Estimates for ideal, clean interfaces

Ca$_{4}$Al$_{6}$O$_{13}$(100) covered by CdTe(100) was studied in estimated r2SCAN+rVV10, where its work of separation W$_{sep}$ equals 0.68 J/m².
Within estimated r2SCAN+rVV10, Cr$_{3}$C$_{2}$(101) covered by YB$_{6}$(110) is found to have a work of separation W$_{sep}$ of 4.09 J/m².
Within estimated r2SCAN+rVV10, Nb$_{3}$Pt(111) covered by NdMg$_{2}$(111) is found to have a work of separation W$_{sep}$ of 3.17 J/m².
Within estimated r2SCAN+rVV10, Fm-3m Co(100) on I4/mmm Gd2BiO2(101) is found to have a work of separation W$_{sep}$ of 1.9 J/m².
Within estimated r2SCAN+rVV10, ThN(111) covered by TbHg(110) is found to have a work of separation W$_{sep}$ of 2.43 J/m².
Within estimated r2SCAN+rVV10, WSi$_{2}$(001) covered by Zr$_{5}$Al$_{3}$C(10$\bar{1}$0) is found to have a work of separation W$_{sep}$ of 3.52 J/m².
Within estimated r2SCAN+rVV10, ZnGa$_{2}$Te$_{4}$(100) covered by LaMg(100) (remark: this method failed a lab check: work of separation) is found to have a work of separation W$_{sep}$ of 1.97 J/m².
I4/mcm CsN3(101) on R-3m AgInO2(01-12) was studied in estimated r2SCAN+rVV10, where its work of separation W$_{sep}$ equals 0.63 J/m².
Within estimated r2SCAN+rVV10, ZnGa$_{2}$O$_{4}$(110) covered by FeNi(100) (remark: this method failed a lab check: work of separation) is found to have a work of separation W$_{sep}$ of 2.18 J/m².
Within estimated r2SCAN+rVV10, Pb(111) bonded to NbN(001) (remark: this method has passed no lab check, and failed one on pairs that react) is found to have a work of separation W$_{sep}$ of 1.04 J/m².
Within estimated r2SCAN+rVV10, Cmce Ga(001) on Fm-3m Mg2Ge(111) (remark: this method failed a lab check: work of separation) is found to have a work of separation W$_{sep}$ of 1.17 J/m².
Within estimated r2SCAN+rVV10, P4/mmm FeNi(001) on Pm-3m RbHgF3(100) (remark: this method failed a lab check: work of separation) is found to have a work of separation W$_{sep}$ of 3.27 J/m².